Na2Sc2ZrS6(100) slab [C2/m] / ML-r²SCAN / specific surface energy 0.43 J/m²
CdZn4Te5(001) slab [I-4] / ML-r²SCAN / specific surface energy 0.41 J/m²
NaLa4Rh6Ir6(211) slab [Im-3m] / ML-r²SCAN / specific surface energy 1.65 J/m²
Sc6Sb5Te(20-1) slab [C2/m] / ML-vdW-DF3-opt2 / specific surface energy 0.74 J/m²